formula	space group	case	theory	remark	result
Sr4AgSn	No. 216	-	ML-r2SCAN meta-GGA	-	ε_2 at 0.5 eV excluding the intraband (Drude) term 38.3
Sr2MgZn3Ga2Cu2	P-6m2	-	ML-r2SCAN meta-GGA	-	ρλ figure of merit along the worst transport axis 22.0 ×10⁻¹⁶ Ω m²
Cs3YInGaO6	No. 6	at 300 K	ML-r2SCAN meta-GGA	-	median phonon mean free path for heat conduction 13.2 nm
(001)-oriented HfVGa surface	No. 139	-	ML-r2SCAN meta-GGA	-	average surface stress (f_xx + f_yy)/2 (positive in tension) 0.51 N/m
Sr2Co2CP2	No. 12	-	ML-r2SCAN meta-GGA	-	C33 114 GPa
NiAl6	No. 63	-	ML-r2SCAN meta-GGA	-	C13 80 GPa
amorphous B59Hf41 oxide	-	-	ML-r²SCAN with HSE06's shift	a learned potential made the glass; this method failed a lab check	refractive index at 633 nm 1.784
La6As3P2S	No. 12	-	ML-r²SCAN+rVV10	-	ε_2 at 1.5 eV excluding the intraband (Drude) term 2.90
Na4Y2NpPaCl16	P1	-	ML-r²SCAN+U shifted to the HSE06 gap	-	optical anisotropy Δn in the long-wavelength limit 0.029
Ti2Nb3Si4	No. 14	-	ML-r2SCAN meta-GGA	-	ε_2 at 1.5 eV excluding the intraband (Drude) term 24.3
Sc3Ni4Ge2Pt2	No. 71	-	ML-r2SCAN meta-GGA	-	optical absorption per unit volume of a small spherical particle in water between 400 and 700 nm 14.9 μm²/μm³
Y2Mg7	No. 166	-	ML-r2SCAN meta-GGA	-	D(E_F) 0.66 per eV per atom
SnPPoSF	C2/m	-	ML-HSE06+D3, of the electrons alone, at long wavelengths	-	optical birefringence 0.964
Gd7LuO12	No. 24	-	ML-r2SCAN meta-GGA	-	Young modulus 159 GPa
Ta6Rh5Ir	No. 12	-	ML-r2SCAN meta-GGA	-	ω_p,min 5.48 eV
TiMn2GeC	No. 140	-	ML-r2SCAN meta-GGA	-	C33 285 GPa